tetragonal HgLiRbTe2 in I-4m2
functional: ML-HSE06, on the structure from r²SCAN+rVV10
high-frequency dielectric constant (HSE06): 6.52

rhombohedral ZnAu2Y4 in R-3m
functional: ML-r2SCAN meta-GGA
E_form: -0.64 eV/atom